Approximate values: calculated results with some random noise added.

Question: For Sr(La)-H(i) in rhombohedral lanthanum aluminum oxide, what is the charge-state transition level (0/2−) under the CBM in approximate HSE06? Answer: 0.9 eV.
Note on N on C's site next to Sn on C's site in C (Fd-3m): charge-state transition level (0/−) under the CBM with approximate HSE06 is 1.35 eV.
For Al(Si)-N(O) in hafnium orthosilicate (HfSiO4) (I41/amd), the approximate HSE06 charge-state transition level (−/2−) under the CBM is about 3.48 eV.
Approximate HSE06 puts the charge-state transition level (0/2−) under the CBM for N(O)-H(i) in α-quartz silicon dioxide (P3221) (remark: N_O–H_i(-2) is lower with its parts further apart) at 0.87 eV.
